Surrogate-model predictions

Task: estimate the estimated r2SCAN+rVV10 result for P6_3/mmc V2AlC(0001)/P4_12_12 TeO2(101) (remark: this method failed a lab check: work of separation).
Answer: work of separation 4.8 J/m²

Q: What does estimated r2SCAN+rVV10 give for Fm-3m CaTe(100)/Pm-3m KMgF3(100)?
A: The work of separation is 0.4 J/m².